SrNiN2 (space group Cc) by ML-DFT-r2SCAN -> D(E_F) 0.18 per eV per atom
Nb6GaPt6 (space group P-6) by ML-DFT-r2SCAN -> D(E_F) 0.57 per eV per atom